Hg₃(BO₃)₂ in R3̄c
functional: ML-r²SCAN and r²SCAN+rVV10
electronic permittivity: 3.9

Ba3ZnON2 in P4/mmm
functional: ML-DFT (r2SCAN)
electronic permittivity by r2SCAN: 5.8

WN2 in P-6m2
functional: ML-DFT (r2SCAN)
electronic permittivity: 13

K₆Li₂V₃AsO₁₄ in C222₁
functional: ML-DFT (r2SCAN)
electronic permittivity: 2.7